- fcc Cu, dilute solid solution of aluminum: ML-r2SCAN E_sol relative to the pure solute element -0.76 eV
- Li3PuPaCl13 (P212121): ML-r²SCAN+rVV10 predicted band gap 1.01 eV
- BaAgF6 (C2): ML-HSE06 predicted band gap 2.07 eV
- non-crystalline Y25Te13Se12S50 (at.%): ML-r²SCAN with HSE06's shift (remark: a learned potential made the glass; this method failed a lab check) predicted Tauc optical gap 1.72 eV
- LaRu4Si2 (Pnnm), (110) surface: ML-RPBE ΔE_N (RPBE) -0.84 eV
- crystalline Rh3Ti on an amorphous ZrO2 substrate, with 4.5 interfacial O atoms per nm²: ML-r2SCAN (remark: a learned potential made the glass) work of separation W_sep without relaxation 3.81 J m⁻²
- LiBaRhF6 (P42nm): ML-r2SCAN hole effective mass m_p* 27.1 mₑ
- crystalline Pd3Ir on amorphous ZrO2: ML-r2SCAN (remark: a learned potential made the glass; this method failed a lab check) effective work function 4.99 eV
- Cu(111) on Li3PO4(010) (lithiophosphate structure): ML-r²SCAN+rVV10 (remark: this method failed a lab check) work of interfacial separation per unit area 0.58 J m⁻²
- crystalline Ru3Zr on an amorphous Al2O3 substrate: ML-r2SCAN (remark: a learned potential made the glass) work of separation W_sep without relaxation 3.02 J m⁻²
- film of Nb(110) [Im-3m] on InGaP2(112) [P-4m2] [zincblende (110)]: ML-r²SCAN+rVV10 (remark: this method failed a lab check) interface separation energy 2.92 J m⁻²
- Ca9Ni3Sn4O20 (Pca21): ML-HSE06 predicted band gap 3.48 eV
- 1L MoS2 on a Ti2CCl2 electrode: ML-r²SCAN+rVV10 with HSE06 band edges (remark: this method failed a lab check) n-type Schottky barrier 0.56 eV
- Sr2AlCrBi2Te6 (P3m1): ML-r²SCAN+rVV10 plasma energy 1.32 eV
- film of ThGe(100) [Fm-3m] on SrWO4(112) [I41/a]: ML-r²SCAN+rVV10 (remark: this method failed a lab check) interface separation energy 0.89 J m⁻²
- AgMgPO4 (Cmcm): ML-r2SCAN (remark: without LO-TO splitting) maximum zone-center phonon frequency (no LO-TO splitting) 1075 1/cm
- amorphous Hf79Ti16Al5 oxide: ML-r2SCAN (remark: a learned potential made the glass) static dielectric constant 20.0
- Sn-doped Al at 500 K: ML-r2SCAN free energy of grain boundary segregation -0.67 eV
- MnTi(PO4)2 (R3): ML-r²SCAN+U (remark: without LO-TO splitting) maximum zone-center phonon frequency (no LO-TO splitting) 1188 1/cm
- Rb2BiSbSe4 (Imma): ML-r2SCAN effective mass of electrons 0.260 mₑ
- Mn4TeSeS2 (I-4), temperature: 300: ML-r²SCAN+rVV10 lattice contribution to the thermal conductivity at 300 K (directional average, single isotope per element, r2SCAN + BTE) 5.5 W/m-K
- SrPtSn (F-43m): ML-r²SCAN, quasi-harmonic to first order mean linear thermal expansion coefficient at 300 K from r2SCAN 15.0 ppm/K
- Pa8Te3SCl8 (P4mm): ML-r²SCAN+rVV10 bulk modulus B_0 56 GPa
- BaCaMn2Sn2Se2O11 (P21): ML-HSE06 predicted band gap 3.16 eV